# Neural-network predictions for real and hypothetical materials (not first-principles results)

Crystal & Space group & System & Theory & Remark & Result \\
\hline
AlTeI & No. 62 & gallium-on-aluminum substitution (Ga$_{Al}$) & an ML model of the study of a defect (r2SCAN+rVV10, against HSE06's band edges, with one trapped carrier's self-interaction removed) & further charges may be stable & E$_f$(defect) at E$_F$ = (E$_V$ + E$_C$)/2 for the most favorable chemical potentials 0.17 eV \\
Mn$_4$Te$_3$S & No. 215 & sulfur-site vacancy (V$_{S}$), in the growth that favours it most & ML-r2SCAN+rVV10 with HSE06 band edges & further charges may be stable & formation energy ΔE$_f$ with the Fermi level at the center of the bandgap 2.04 eV \\
Si$_2$O$_2$Cl$_4$ & No. 61 & gallium-on-silicon substitution (Ga$_{Si}$) & an ML model of the study of a defect (r2SCAN+rVV10, against HSE06's band edges, with one trapped carrier's self-interaction removed) & further charges may be stable & E$_f$(defect) at E$_F$ = (E$_V$ + E$_C$)/2 for the most favorable chemical potentials 0.87 eV \\
CaIn$_3$Ga$_3$GeSb$_8$ & No. 115 & indium-site vacancy (V$_{In}$), in the growth that favours it most & ML-r2SCAN+rVV10 with HSE06 band edges & further charges may be stable & formation energy ΔE$_f$ with the Fermi level at the center of the bandgap 1.71 eV \\
MgSc$_3$GeN$_5$ & No. 36 & scandium-on-magnesium antisite (Sc$_{Mg}$) & an ML model of the study of a defect (r2SCAN, against HSE06's band edges) & further charges may be stable & E$_f$(defect) at E$_F$ = (E$_V$ + E$_C$)/2 for the most favorable chemical potentials -0.33 eV \\
BaTaSbO$_6$ & No. 163 & tantalum-on-antimony antisite (Ta$_{Sb}$), in the growth that favours it most & ML-r2SCAN with HSE06 band edges & further charges may be stable & formation energy ΔE$_f$ with the Fermi level at the center of the bandgap 0.05 eV \\
Ca2SnS4 & Pmna & Sn on S's site, in the growth that favours it most & ML-r2SCAN with HSE06 band edges & further charges may be stable & formation energy ΔE$_f$ with the Fermi level at the center of the bandgap 2.70 eV \\
WMoO$_6$ & No. 38 & fluorine-on-oxygen substitution (F$_{O}$), in the growth that favours it most & ML-r2SCAN with HSE06 band edges & further charges may be stable & formation energy ΔE$_f$ with the Fermi level at the center of the bandgap -1.01 eV \\